Rough figures, taken from calculations and perturbed at random

We ran approximate DFT-HSE06 on substitutional Si on the Hf site neighboring an interstitial F atom in monoclinic hafnia (remark: the host may rearrange around Si_Hf–F_i(0); Si_Hf–F_i can rearrange into a lower defect; the host may rearrange around F_i(0); F_i can rearrange into a lower defect) and found that its complex binding energy ((Si_Hf–Fᵢ)⁰ formed from Si_Hf⁰ + Fᵢ⁰, positive if bound) is 1.1 eV.

When substitutional Ca on the Al site neighboring substitutional Ti on the Al site in α-aluminum oxide is calculated with approximate DFT-HSE06, the complex binding energy ((Ca_Al–Ti_Al)⁰ formed from Ca_Al⁻ + Ti_Al⁺, positive if bound) is 0.52 eV.

We ran approximate DFT-HSE06 on B on Si's site next to interstitial Cu in α-quartz SiO2 in P3221 and found that its complex binding energy ((B_Si–Cuᵢ)⁰ formed from B_Si⁻ + Cuᵢ⁺, positive if bound) is 1.72 eV.